Estimated by a model fitted to DFT

crystalline InGaZnO4, with Ga and Zn ordered in rows, nearest-neighbour pair of substitutional Al on the In site and K at an interstitial site / ML-HSE06 / neutral-state association energy 0.19 eV